Compound & Space group & Case & Functional & Remark & Result \\
\hline
Ta9VO25 & I-4 & Sb on O's site & ML-r2SCAN with HSE06 band edges & further charges may be stable & (+/0) charge transition level above the VBM 3.02 eV \\
MgZnGeO3 & P-1 & neutral Ge vacancy, Ge-rich & ML-r2SCAN meta-GGA & - & E$_{form}$ 2.77 eV \\